Predictions of a model fitted to DFT for real and hypothetical materials (not first-principles results)

We ran ML-r²SCAN+U on Ba3Np3Fe5TeO21 (space group P-1) and found that its electron effective mass me* along the c direction is 11.0 m₀.
We ran ML-r²SCAN+rVV10 on Ba2BiLaS5 (space group Cmc21) and found that its electron effective mass me* along the c direction is 0.64 m₀.
When As16H16CuN4O8 (space group P-1) is calculated with ML-r²SCAN+rVV10, the electron effective mass me* along the c direction is 9.2 m₀.
When LiBaBeO(BO3) (space group P31c) is calculated with ML-DFT (r2SCAN), the electron effective mass me* along the c direction is 0.61 m₀.
We ran ML-r²SCAN+rVV10 on CsLiMgTe2 (space group I-4m2) and found that its electron effective mass me* along the c direction is 0.42 m₀.
We ran ML-r²SCAN+rVV10 on RbNaB2Br8 (space group P-3) and found that its electron effective mass me* along the c direction is 1.46 m₀.
When CrRhWO6 (space group P42nm) is calculated with ML-r²SCAN+U, the electron effective mass me* along the c direction is 1.35 m₀.
We ran ML-r²SCAN+rVV10 on AgPbZnCl5 (space group P321) and found that its electron effective mass me* along the c direction is 1.26 m₀.
When K3LiPb3O8 (space group R-3m) is calculated with ML-DFT (r2SCAN), the electron effective mass me* along the c direction is 0.55 m₀.
When MnFe3Os2Br16 (space group C2/m) is calculated with ML-r²SCAN+U+rVV10, the electron effective mass me* along the c direction is 8.7 m₀.
We ran ML-r²SCAN+rVV10 on C3H5N3O2 (space group Pna21) and found that its electron effective mass me* along the c direction is 4.2 m₀.
When K3IrO4 (space group Cmmm) is calculated with ML-DFT (r2SCAN), the electron effective mass me* along the c direction is 7.8 m₀.
We ran ML-DFT (r2SCAN) on RbIn6IrSe6 (space group R-3m) and found that its electron effective mass me* along the c direction is 0.198 m₀.
We ran ML-r²SCAN+rVV10 on NCu3O2(SeO3)2At (space group Pmmn) and found that its electron effective mass me* along the c direction is 5.1 m₀.
We ran ML-r²SCAN+rVV10 on LiTaBr3Cl3 (space group R3m) and found that its electron effective mass me* along the c direction is 2.83 m₀.
We ran ML-r²SCAN+rVV10 on SrInSe2 (space group P1) and found that its electron effective mass me* along the c direction is 0.32 m₀.
When CsGaW2O8 (space group P-3m1) is calculated with ML-DFT (r2SCAN), the electron effective mass me* along the c direction is 12.2 m₀.
When Ba8BiP3Cl4 (space group R-3m) is calculated with ML-r²SCAN+rVV10, the electron effective mass me* along the c direction is 0.43 m₀.
We ran ML-r²SCAN+rVV10 on Rb4HgP2 (space group R-3m) and found that its electron effective mass me* along the c direction is 0.273 m₀.
We ran ML-DFT (r2SCAN) on Ba4B2SN4 (space group P21) and found that its electron effective mass me* along the c direction is 1.50 m₀.
When HgSrGeO4 (space group Cmcm) is calculated with ML-r²SCAN+U, the electron effective mass me* along the c direction is 0.35 m₀.
We ran ML-r²SCAN+rVV10 on In3SbSe6 (space group P21/m) and found that its electron effective mass me* along the c direction is 0.71 m₀.
We ran ML-DFT (r2SCAN) on InAgCr2O8 (space group I-4) and found that its electron effective mass me* along the c direction is 5.9 m₀.
We ran ML-DFT (r2SCAN) on ScAgSeTe (space group P2/c) and found that its electron effective mass me* along the c direction is 0.87 m₀.